Estimates for ideal, clean interfaces

Q: What does ML-r²SCAN+rVV10 give for rock-salt ThSe(100) grown on TaN(10-10) (P-6m2)?
A: The work of separation is 2.34 J/m^2.

Task: estimate the ML-r²SCAN+rVV10 result for tetragonal Ni2B(101) grown on cubic MgAu(100).
Answer: work of separation 3.27 J/m^2

Q: What does ML-r²SCAN+rVV10 give for β-W(111) grown on cubic Ir(111)?
A: The work of separation is 6.38 J/m^2.

Task: estimate the ML-r²SCAN+rVV10 result for orthorhombic Ti3B4(001) grown on trigonal Tm2O2S(0001) (remark: this method failed a lab check: work of separation).
Answer: work of separation 2.45 J/m^2

Task: estimate the ML-r²SCAN+rVV10 result for rutile IrO2(110) grown on orthorhombic MgB4(101) (remark: this method failed a lab check: work of separation).
Answer: work of separation 3.37 J/m^2

Task: estimate the ML-r²SCAN+rVV10 result for P-3m1 Ag2F(01-11) on I4/mmm K2UO4(001) (remark: this method failed a lab check: work of separation).
Answer: work of separation 0.48 J/m^2

Task: estimate the ML-r²SCAN+rVV10 result for the Ni(111)–rutile-structured ZnF2(110) interface (remark: this method failed a lab check: a work of adhesion's change between two substrates).
Answer: work of separation 0.83 J/m^2

Task: estimate the ML-r²SCAN+rVV10 result for hcp Tl(0001) grown on tetragonal Ti5Te4(110).
Answer: work of separation 0.62 J/m^2

Q: What does ML-r²SCAN+rVV10 give for Pt3Sn(111) on V-ended V3Si(001) (A15 structure) (remark: this method has passed no lab check, and failed one on pairs that react)?
A: The work of separation is 4.1 J/m^2.

Task: estimate the ML-r²SCAN+rVV10 result for MAX-phase Ti2GaN(0001) grown on fcc Au(110).
Answer: work of separation 4.22 J/m^2

Task: estimate the ML-r²SCAN+rVV10 result for α-MoB(001) grown on cubic Rb3AuO(110) (remark: this method failed a lab check: work of separation).
Answer: work of separation 0.55 J/m^2

Task: estimate the ML-r²SCAN+rVV10 result for monoclinic TiO(001) grown on tetragonal PdHg(101).
Answer: work of separation 2.11 J/m^2

Task: estimate the ML-r²SCAN+rVV10 result for body-centered tetragonal In(001) grown on D03 Fe3Al(110).
Answer: work of separation 2.22 J/m^2

Task: estimate the ML-r²SCAN+rVV10 result for hexagonal Zr5Si3(0001) grown on cubic AuZn(111).
Answer: work of separation 3.68 J/m^2

Task: estimate the ML-r²SCAN+rVV10 result for tetragonal Ta4N5(100) grown on cubic BaSnO3(100) (remark: this method failed a lab check: work of separation).
Answer: work of separation 2.81 J/m^2

Q: What does ML-r²SCAN+rVV10 give for bcc Li(100) grown on PbFCl-type BaHBr(001) (remark: this method failed a lab check: work of separation)?
A: The work of separation is 0.24 J/m^2.

Task: estimate the ML-r²SCAN+rVV10 result for C15 ScNi2(100) grown on cubic InSb(100) (remark: this method failed a lab check: work of separation).
Answer: work of separation 2.66 J/m^2

Task: estimate the ML-r²SCAN+rVV10 result for body-centered tetragonal In(101) grown on fluorite ThO2(111) (remark: this method failed a lab check: work of separation).
Answer: work of separation 0.61 J/m^2

Task: estimate the ML-r²SCAN+rVV10 result for δ-Ni2Si(100) grown on cubic Fe(110).
Answer: work of separation 4.23 J/m^2

Q: What does ML-r²SCAN+rVV10 give for MAX-phase Ti2AlN(0001) grown on cubic LuRh2(110)?
A: The work of separation is 4.89 J/m^2.

Task: estimate the ML-r²SCAN+rVV10 result for I4/mmm SrGa4(112) on F-43m InAs(100) (remark: this method failed a lab check: work of separation).
Answer: work of separation 1.58 J/m^2

Task: estimate the ML-r²SCAN+rVV10 result for Td-TaIrTe4(001) grown on orthorhombic Bi2O2S(110) (remark: this method failed a lab check: work of separation).
Answer: work of separation 0.37 J/m^2

Task: estimate the ML-r²SCAN+rVV10 result for Pm-3m TaIr3(100) on Fm-3m CaO(100) (remark: this method failed a lab check: work of separation).
Answer: work of separation 1.38 J/m^2

Task: estimate the ML-r²SCAN+rVV10 result for tetragonal Hf3Ge(110) grown on hexagonal Mo2GaC(0001).
Answer: work of separation 5.25 J/m^2

Q: What does ML-r²SCAN+rVV10 give for Pm-3m VIr3(110) on Pnma Fe3C(010)?
A: The work of separation is 5.74 J/m^2.

Q: What does ML-r²SCAN+rVV10 give for tetragonal LaOF(001) grown on trigonal La2O3(0001)?
A: The work of separation is 1.15 J/m^2.

Task: estimate the ML-r²SCAN+rVV10 result for Imma BaAg2(121) on Fm-3m InTe(110).
Answer: work of separation 1.27 J/m^2

Task: estimate the ML-r²SCAN+rVV10 result for Fm-3m Ir(100) on P42/mnm IrO2(101).
Answer: work of separation 3.48 J/m^2

Q: What does ML-r²SCAN+rVV10 give for cubic ScAl3(110) grown on cubic VH2(111)?
A: The work of separation is 1.9 J/m^2.

Task: estimate the ML-r²SCAN+rVV10 result for hexagonal Nb2GaC(0001) grown on hexagonal Sr(0001).
Answer: work of separation 2.06 J/m^2

Q: What does ML-r²SCAN+rVV10 give for orthorhombic Cu2GeTe3(121) grown on trigonal BaSb2O6(11-20) (remark: this method failed a lab check: work of separation)?
A: The work of separation is 1.05 J/m^2.

Q: What does ML-r²SCAN+rVV10 give for monoclinic BiO2(100) grown on tetragonal BaO2(001)?
A: The work of separation is 0.58 J/m^2.